{"formula": "Ga3Zn", "sg": "No. 221", "xc": "ML-r2SCAN, quasi-harmonic to first order", "average linear CTE at 300 K (r2SCAN) [ppm/°C]": 26.4}